# Properties predicted by machine learning for possibly hypothetical materials (not first-principles results)

[ML-r²SCAN] Yb on AlGaN2(0001): interface energy = 0.15 J/m²
[ML-r2SCAN+rVV10] R-3m TlBiS2(10-14) on P21/m Zn3Mo2O9(001) (remark: this method failed a lab check): work of separation = 0.66 J/m²
[ML-HSE06] PtRhO2 (P6_3/mmc, No. 194): predicted band gap = 0.00 eV
[ML-HSE06] LiYHfS4 (Imma, No. 74): static dielectric constant = 17.5
[ML-r2SCAN with HSE06 band edges] Zr3SiO8 (I-42m), Ho on Zr's site, in the growth that favours it most (remark: further charges may be stable): formation energy with Fermi level in mid gap = -0.37 eV
[ML-r2SCAN+rVV10] ScCd (Pmma, No. 51): bulk modulus = 74 GPa
[ML-r²SCAN] NbNi3 on GaAs(110): interface energy = 0.98 J/m²
[ML-r²SCAN] crystalline Ti3Ir/amorphous Al2O3 gate stack, with 4.5 interfacial O atoms per nm² (remark: a learned potential made the glass): unrelaxed work of separation = 3.25 J/m²
[ML-r2SCAN+rVV10] C13H20BNO2 (P-1): shear modulus = 5.4 GPa
[ML-r2SCAN+rVV10 with HSE06 band edges] ML HfS2 in contact with NiTe2 (remark: this method failed a lab check): electron barrier = 0.28 eV
[ML-r²SCAN] RbCuIr2F11 (P-1, No. 2), (112) face, from the bulk band edges: ionization energy = 6.91 eV
[ML-r2SCAN+rVV10] glassy La0.74Ta0.21Hf0.05O1.73 (remark: a learned potential made the glass): density = 6.88 g/cm³
[ML-HSE06 + spin-orbit coupling] junction between AlAsP (12.5% P) and In0.4375Al0.1875Ga0.375P, strained to GaAs (001) (remark: this method failed a lab check): hole barrier from the first layer into the second = -0.02 eV
[ML-r²SCAN] BeTi/amorphous HfO2 gate stack, with 2 interfacial O atoms per nm² (remark: a learned potential made the glass): unrelaxed work of separation = 3.94 J/m²
[ML-r²SCAN] glassy Al0.4Y0.26Si0.2Ta0.14O1.74 (remark: a learned potential made the glass): formation energy = -3.25 eV/atom
[ML-r²SCAN] Hf9NiRu2Rh6 (P4/mmm): bulk modulus = 193 GPa
[ML-r2SCAN+rVV10] Ti-terminated Ti2AlC(0001)/CuAu(101) interface (remark: this method failed a lab check): work of separation = 4.24 J/m²
[ML-r²SCAN] Zn2Ti3O8 (R32) (remark: without LO-TO splitting): highest zone-center phonon frequency = 732 cm-1
[ML-r2SCAN+rVV10] K2AlBi5 (I4/mmm), (310) surface: surface energy = 0.35 J/m2
[ML-r2SCAN+U] FeSn2(PO4)3 (P6_3mc, No. 186): shear modulus = 42.5 GPa
[ML-r²SCAN] La2Zn3Ga5 (Ibam, No. 72): bulk modulus = 79 GPa
[an ML model of a dielectric-dependent hybrid + spin-orbit coupling] junction between Sr0.5Pb0.5Hf0.5Ge0.5O3 and La0.5Bi0.5InO3, strained to Ba0.5Pb0.5TiO3 (001) (remark: this method failed a lab check): hole barrier from the first layer into the second = -0.14 eV
[ML-r2SCAN+rVV10] amorphous Fe53Ti25Mg22 oxide (remark: a learned potential made the glass): Young's modulus = 111 GPa
[ML-r²SCAN] glassy P0.22C0.78 (remark: a learned potential made the glass): density = 4.22 g/cm³